The ML-estimated band gap of SSb [Fm-3m] has a value of 0.59 eV.

The ML-estimated band gap of KGaGe3Se8 has a value of 2.2 eV.